{"formula": "B4Hf18N13", "sg": "P-3m1, No. 164", "xc": "ML-r²SCAN", "reflectance (450 nm) [%]": 47.6}
{"formula": "Ni5Ru12Tm8", "sg": "C2/m, No. 12", "xc": "ML-r²SCAN", "elastic constant (C66) [GPa]": 56.6}
{"formula": "strontium iron niobate", "sg": "P-3m1, No. 164", "xc": "ML-r²SCAN+U shifted to the HSE06 gap", "refractive index at 589 nm (along c)": 2.23}
{"formula": "Ba3B2N4", "sg": "Pm-3m", "xc": "ML-r²SCAN", "reflectance below the gap": 0.118}
{"formula": "SrSnI4", "sg": "P2/m", "xc": "ML-r²SCAN+rVV10 shifted to the HSE06 gap", "refractive index at 589 nm": 2.35}
{"formula": "CaCu2Gd2H4Se5Sn", "sg": "P-1, No. 2", "xc": "ML-r²SCAN", "distance to the next conduction band of its spin [eV]": 0.11}
{"formula": "Sr3Mg4ZnCo6Mo4", "sg": "P4/mmm", "xc": "ML-r²SCAN", "elastic constant (C44) [GPa]": 26.8}
{"formula": "CuHfS4Ta", "sg": "Pc, No. 7", "xc": "ML-r²SCAN", "bulk over shear modulus": 1.98}
{"formula": "Ba2PN3", "sg": "Cmce", "case": "(001) surface", "xc": "ML-r²SCAN", "estimated gap at face [eV]": 1.74}
{"formula": "HfO2 (010) [Pbca] on a NaH (100) substrate", "xc": "ML-r²SCAN+rVV10", "interface dipole [eV]": 2.85}
{"formula": "Ga3MnZr4", "sg": "Pmm2, No. 25", "xc": "ML-r²SCAN", "largest spin moment within a sphere [μB]": 3.42}
{"formula": "O8Sn3Zn2", "sg": "C2/m, No. 12", "xc": "ML-r²SCAN with spin–orbit coupling", "valence spin splitting coefficient α [eV Å]": 0.0000}
{"formula": "TiNb3In2C2", "sg": "P3m1", "xc": "ML-r²SCAN", "longitudinal sound speed [km/s]": 6.25}
{"formula": "BCrGa3Ge3Sr5", "sg": "F-43m, No. 216", "xc": "ML-r²SCAN", "Debye temperature [K]": 289}
{"formula": "KNa2S4Sb", "sg": "I-42m, No. 121", "xc": "ML-r²SCAN+rVV10 shifted to the HSE06 gap", "refractive index at 589 nm (across c)": 2.13}
{"formula": "AgLaS3Sr", "sg": "Pnma, No. 62", "xc": "ML-r²SCAN+rVV10", "highest longitudinal phonon frequency at gamma [cm-1]": 300}